Sr2CdTeO6 (P21/c) by ML-r2SCAN -> average lattice thermal conductivity κ_L at 300 K without isotope scattering (Boltzmann transport equation, r2SCAN) 2.37 W/(m·K)
AgCu7In8Te16 (I-4) by ML-r2SCAN -> average lattice thermal conductivity κ_L at 300 K without isotope scattering (Boltzmann transport equation, r2SCAN) 4.3 W/(m·K)
K2ZnCl4 (P-1), at 300 K by ML-r²SCAN+rVV10 -> isotope-pure lattice thermal conductivity (LTC) 0.48 W/(m·K)
La2MgGeO6 (P21/c), at T = 300 K by ML-r2SCAN -> isotope-pure lattice thermal conductivity (LTC) 4.7 W/(m·K)
Tl2ReF6 (P-3m1), at T = 300 K by ML-r2SCAN -> isotope-pure lattice thermal conductivity (LTC) 0.55 W/(m·K)
Pu2HgO4Te (Pbcm), at T = 300 K by ML-r2SCAN -> isotope-pure lattice thermal conductivity (LTC) 2.01 W/(m·K)
Y2TiS5 (Cmcm) by ML-r2SCAN -> average lattice thermal conductivity κ_L at 300 K without isotope scattering (Boltzmann transport equation, r2SCAN) 2.86 W/(m·K)
K2Ga2As3 (P21/c), at 300 K by ML-r²SCAN+rVV10 -> isotope-pure lattice thermal conductivity (LTC) 1.33 W/(m·K)
Cs2Pb2Se3 (P41212), temperature: 300 by ML-r²SCAN+rVV10 -> average lattice thermal conductivity κ_L at 300 K without isotope scattering (Boltzmann transport equation, r2SCAN) 0.38 W/(m·K)
MnAlSnHgF9 (P-1), at 300 K by ML-r²SCAN+U -> isotope-pure lattice thermal conductivity (LTC) 0.97 W/(m·K)
Sr3MgSb2O9 (P-3m1), at 300 K by ML-r2SCAN -> isotope-pure lattice thermal conductivity (LTC) 3.7 W/(m·K)
Ge2TeSe2 (Cc) by ML-r²SCAN+rVV10 -> average lattice thermal conductivity κ_L at 300 K without isotope scattering (Boltzmann transport equation, r2SCAN) 0.46 W/(m·K)
IrBO3 (R-3c), at T = 300 K by ML-r2SCAN -> isotope-pure lattice thermal conductivity (LTC) 68 W/(m·K)
P10S3 (Im-3), temperature: 300 by ML-r²SCAN+rVV10 -> average lattice thermal conductivity κ_L at 300 K without isotope scattering (Boltzmann transport equation, r2SCAN) 2.55 W/(m·K)
Ac2O3 (P21/c), at T = 300 K by ML-r2SCAN -> isotope-pure lattice thermal conductivity (LTC) 2.00 W/(m·K)
KBaPdTaO6 (Pnnm) by ML-r2SCAN -> average lattice thermal conductivity κ_L at 300 K without isotope scattering (Boltzmann transport equation, r2SCAN) 5.1 W/(m·K)